Estimates, from a fitted model

Columns: ML-estimated formation enthalpy per atom [eV/atom]; ML-estimated average volume per atom [Å³]; ML-estimated thermal conductivity λ [W/(m K)]
Sr$_3$S$_8$ | -1.36 23 1.82
Ag$_6$As$_4$S$_9$ | -0.16 21 0.375
FeSi6 | -0.11 14.7 9.2
Ge$_2$ONi | -0.71 14.5 18.7
YBrO | -3.31 20 3.88
AgCsMgP$_2$S$_7$ | -0.80 25 0.68
TiNb$_2$ | -0.03 17.9 15.9
Mn$_2$PCl | -0.87 18.9 3.29